{"compound": "GaHf₂TaO₈", "space_group": "I-4", "method": "ML-r²SCAN", "net magnetization [μB per atom]": 0.000}
{"compound": "Na₂US₄", "space_group": "I4/mmm", "method": "ML-r2SCAN+rVV10", "estimated E_g^SOC [eV]": 0.33}
{"compound": "GaPt₁₂La₃", "space_group": "P4/mmm", "method": "ML-r²SCAN", "ω_p,max [eV]": 3.58}
{"compound": "Ce₂Si₄IrPt", "space_group": "Immm", "method": "ML-r2SCAN+rVV10", "absolute value of the spin polarization at E_F [%]": 0.1}
{"compound": "KCr2Cu3AsO12", "space_group": "C2", "method": "ML-r2SCAN+U", "c_v at 298 K [kJ/(kg K)]": 0.586}
{"compound": "CuRhSe₄", "space_group": "C2/m", "method": "ML-r²SCAN", "electronic DOS g(E_F) [per eV per atom]": 0.273}
{"compound": "Nd₂MoSiO₈", "space_group": "P2₁/c", "method": "ML-r2SCAN+SOC", "remark": "4f levels left out", "r²SCAN energy gap with spin-orbit interaction [eV]": 3.27}
{"compound": "Tb₂Bi₂O₇", "space_group": "P2₁", "method": "ML-r2SCAN shifted to the HSE06 gap", "birefringence at a wavelength of 589 nm": 0.149}
{"compound": "LuAuS₂", "space_group": "P6₃/mmc", "method": "ML-r2SCAN+rVV10", "hole effective mass in the ab plane [m_e]": 0.83}
{"compound": "Sr₂Pd₄PtHg₃", "space_group": "I4/mmm", "method": "ML-r²SCAN", "lowest principal unscreened plasma frequency [eV]": 2.95}
{"compound": "Ta6VRu5", "space_group": "Cmmm", "method": "ML-r²SCAN", "estimated E_g^SOC [eV]": 0.00}
{"compound": "ErZnAsSe", "space_group": "P4/nmm", "system": "V_Se× defect", "method": "ML-r²SCAN", "remark": "4f moments left out", "total magnetic moment difference (cell with one vacancy minus perfect cell) [μB]": -0.001}